Crystal; Symmetry; Functional; ΔHf [eV atom⁻¹]
AlBe2GeHN6Si2; Cmc21, no. 36; ML-DFT-r2SCAN; -1.09
Ca2MnCr2VO8; Pc; ML-r2SCAN+U; -2.66